Values estimated by a neural network (not simulated directly).

We ran ML-DD-RSH-CAM on a substitutional B impurity at the O site ($\mathrm{B_{O}}$) in K$_2$Mg$_6$O$_{15}$Si$_4$ (space group P2/c) (remark: further charges may be stable) and found that its ε(0/1+) − E$_v$ is 4.26 eV. When amorphous B67Te19Zn14 oxide is calculated with ML-r²SCAN+rVV10 (remark: a learned potential made the glass), the density is 3.39 g/cm^3. When a substitutional Mg impurity at the In site ($\mathrm{Mg_{In}}$) in Cu$_2$In$_2$S$_3$Se (space group C2) is calculated with ML-r²SCAN with HSE06 band edges (remark: further charges may be stable), the ε(1-/0) − E$_v$ is 0.03 eV. When Rh(111) deposited on antifluorite-structured Li$_2$O(111) is calculated with ML-r²SCAN+rVV10 with HSE06 band edges, the n-type SBH is 5.14 eV. When glassy Al$_{0.45}$B$_{0.44}$Ta$_{0.11}$O$_{1.61}$ is calculated with ML-r2SCAN meta-GGA (remark: a learned potential made the glass), the zero-frequency dielectric constant is 6.78. When Ba$_2$O$_6$TeZr (space group Fm$\bar{3}$m) is calculated with ML-r²SCAN+U, the effective mass of holes is 0.82 m0. When an Au$_2$RuTe$_3$(10$\bar{1}$0) slab (space group P$\bar{3}$1m) is calculated with ML-RPBE, the RPBE adsorption energy of H is 0.03 eV. When CoW$_3$ (space group P$\bar{6}$m2) is calculated with ML-r2SCAN meta-GGA (remark: without LO-TO splitting), the highest optical phonon frequency at Γ is 262 cm^-1. We ran ML-r²SCAN+rVV10 on glassy Hf$_{0.53}$Ta$_{0.25}$Lu$_{0.22}$O$_{2.02}$ (remark: a learned potential made the glass) and found that its E is 129 GPa. When the YIn$_3$/4H-SiC(0001) interface is calculated with ML-r²SCAN with HSE06 band edges (remark: this method failed a lab check), the n-type SBH is 1.24 eV. When β-Ga$_{0.75}$Al$_{1.25}$O$_3$/β-Ga$_{1.5}$Al$_{0.5}$O$_3$ on β-Al$_{0.75}$Ga$_{1.25}$O$_3$(010) is calculated with an ML model of a dielectric-dependent hybrid with spin–orbit coupling (remark: this method failed a lab check), the valence-band edge of β-Al$_{1.25}$Ga$_{0.75}$O$_3$ above that of β-Al$_{0.5}$Ga$_{1.5}$O$_3$ is -0.14 eV. When a Mg$_2$Ru(103) slab (space group I4/mmm) is calculated with ML-r2SCAN meta-GGA, the electron work function is 3.95 eV. We ran ML-r²SCAN+rVV10 on P4/mmm MnPd(110) on P2/c MgWO4(11-1) (remark: this method failed a lab check) and found that its work of separation is 1.12 J m-2. When Ac$_2$CMg$_2$P$_2$ (space group C2/m) is calculated with ML-r2SCAN meta-GGA (remark: without LO-TO splitting), the highest optical phonon frequency at Γ is 572 cm^-1. We ran ML-r2SCAN meta-GGA on AlC$_3$Co$_4$ (space group P6$_3$/mmc) and found that its electron-phonon resistivity at 300 K is 35.5 uOhm cm. When CaPtZn (space group Pnma) is calculated with ML-r2SCAN meta-GGA, the modulus of elasticity in shear is 30.8 GPa. When the (010) surface of Mg2LaSbO6 (space group P21/c) (from the bulk band edges) is calculated with ML-r2SCAN meta-GGA, the ionization energy is 6.75 eV. When Pnma CaTiO3(010) on R-3c Al2O3(01-12), fit 2 is calculated with ML-r²SCAN+rVV10 (remark: this method failed a lab check), the work of separation is 2.26 J m-2. We ran ML-r2SCAN meta-GGA on ThRh2Zn (space group P4/mmm) and found that its plasma energy ħω_p (r2SCAN) is 4.36 eV. When Bi$_2$CsEu$_2$K (space group P4mm) is calculated with ML-r²SCAN+rVV10, the average electron effective mass is 0.51 m0. We ran ML-r2SCAN meta-GGA on a neutral N vacancy ($\mathrm{V_{N}}$) in C$_{36}$H$_{29}$N$_3$O$_8$ (space group P1) (at the N-rich extreme) and found that its formation enthalpy is 1.27 eV. When amorphous Zn83Ni17 oxide is calculated with ML-r²SCAN+rVV10 (remark: a learned potential made the glass), the formation energy relative to the pure elements is -1.50 eV atom⁻¹. When a neutral O vacancy in Na2BiO4 (space group P2/m) (O-rich) is calculated with ML-r2SCAN meta-GGA, the formation enthalpy is 0.46 eV. When a MgO$_2$Sr(10$\bar{1}$2) slab (space group P3$_1$21) is calculated with ML-r2SCAN meta-GGA, the ionization energy is 3.62 eV.